Approximate values from a learned model for known or invented materials (not first-principles results)

With ML-DFT-r2SCAN, we obtain for V3Sn on ZnO(0001) an areal energy density of the interface of -1.2 J/m2.

With ML-DFT-r2SCAN, we obtain for CaSi/ZnO(0001) an areal energy density of the interface of -3.5 J/m2.

With ML-DFT-r2SCAN, we obtain for Y3Si5 on 3C-SiC(110) an areal energy density of the interface of 2.0 J/m2.

Calculations on FeGe/GaAs(001) with ML-DFT-r2SCAN yield an areal energy density of the interface of 1.6 J/m2.

With ML-DFT-r2SCAN, we obtain for Be2Fe/InAs(001) an areal energy density of the interface of 1.7 J/m2.

With ML-DFT-r2SCAN, we obtain for ZrMo2/Si(110), with segregated C an areal energy density of the interface of 0.0 J/m2.

With ML-DFT-r2SCAN, we obtain for ZrZn2/AlGaN2(000-1) an areal energy density of the interface of -0.4 J/m2.

With ML-DFT-r2SCAN, we obtain for Rh2Si/3C-SiC(001) an areal energy density of the interface of 1.4 J/m2.

With ML-DFT-r2SCAN, we obtain for LaSe/Ge(001) an areal energy density of the interface of 0.6 J/m2.

Calculations on Er5Si3/Ge(001) with ML-DFT-r2SCAN yield an areal energy density of the interface of -0.4 J/m2.

With ML-DFT-r2SCAN, we obtain for Lu5Si3/Si(110) an areal energy density of the interface of 0.8 J/m2.

With ML-DFT-r2SCAN, we obtain for Mg2Y/Ge(001) an areal energy density of the interface of -1.1 J/m2.

Calculations on ScNiGa2 on InAs(110) with ML-DFT-r2SCAN yield an areal energy density of the interface of 0.4 J/m2.

With ML-DFT-r2SCAN, we obtain for HfGa2/6H-SiC(0001) an areal energy density of the interface of 1.8 J/m2.

With ML-DFT-r2SCAN, we obtain for TiGa3 on GaP(001) an areal energy density of the interface of 1.0 J/m2.

Calculations on ScGa2/Ga2AsSb(110) with ML-DFT-r2SCAN yield an areal energy density of the interface of 0.6 J/m2.

With ML-DFT-r2SCAN, we obtain for C49-TiSi2/ZnO(10-10) an areal energy density of the interface of -0.6 J/m2.

With ML-DFT-r2SCAN, we obtain for PdSb2/AlAs(001) an areal energy density of the interface of 1.0 J/m2.

With ML-DFT-r2SCAN, we obtain for RuB2/BeTe(110) an areal energy density of the interface of 1.7 J/m2.

With ML-DFT-r2SCAN, we obtain for VGe2 on BAs(001) an areal energy density of the interface of 1.2 J/m2.

With ML-DFT-r2SCAN, we obtain for OsO2/AlGaAs2(001) an areal energy density of the interface of -3.5 J/m2.

Calculations on ZrOs2 on CdS(10-10) with ML-DFT-r2SCAN yield an areal energy density of the interface of 0.2 J/m2.

With ML-DFT-r2SCAN, we obtain for Be5Au on Si(110) an areal energy density of the interface of 0.9 J/m2.

With ML-DFT-r2SCAN, we obtain for ScPt3/diamond(111) an areal energy density of the interface of 3.7 J/m2.

Calculations on LaSi/H-terminated diamond(110) with ML-DFT-r2SCAN yield an areal energy density of the interface of 0.1 J/m2.

Calculations on TiPdGe/InGaP2(001) with ML-DFT-r2SCAN yield an areal energy density of the interface of 0.4 J/m2.

With ML-DFT-r2SCAN, we obtain for TiC/GaAs(001) an areal energy density of the interface of 0.7 J/m2.

With ML-DFT-r2SCAN, we obtain for TaV2/4H-SiC(000-1) an areal energy density of the interface of 0.8 J/m2.

Calculations on La2Sn5/β-Ga2O3(010) with ML-DFT-r2SCAN yield an areal energy density of the interface of -0.4 J/m2.

Calculations on BeCu/Ga2AsSb(110) with ML-DFT-r2SCAN yield an areal energy density of the interface of 1.2 J/m2.

With ML-DFT-r2SCAN, we obtain for Co2Si/Si(111), with segregated Ag an areal energy density of the interface of 0.6 J/m2.

Calculations on YZn12/GaP(110) with ML-DFT-r2SCAN yield an areal energy density of the interface of 0.7 J/m2.